Within ML-r2SCAN with HSE06 band edges, the Ho_Zn defect in ordered Mg0.75Zn0.25O in #221 (remark: further charges may be stable; 4f levels left out) is found to have a (1+/0) CTL above the VBM of 4.1 eV.
Within ML-hybrid DFT (HSE06), the Hf_S defect in Nb3Sb2S5 in #217 (remark: further charges may be stable) is found to have a (1+/0) CTL above the VBM of 0.7 eV.